Machine-learning estimates, not calculations

When substitutional Na on the W site as a nearest neighbour of the W-on-S substitution in 2H-WS2 is calculated with ML-predicted HSE06, the pair binding energy at total charge -1 is 0.77 eV.

When Be atom at an interstitial site [+2] in ZnS (zinc-blende) is calculated with estimated r2SCAN, the hopping barrier for long-range diffusion is 0.8 eV.

We ran ML-estimated r2SCAN on vacancy-assisted N on Al sites (with V_Al) in Al (fcc) and found that its diffusion barrier is 1.47 eV.

We ran estimated HSE06 on Al on C's site next to interstitial vanadium (V, which isn't a vacancy) in C [Fd-3m] (remark: shallow levels aren't counted) and found that its (+/2+) defect level below the bottom of the conduction band is 5.17 eV.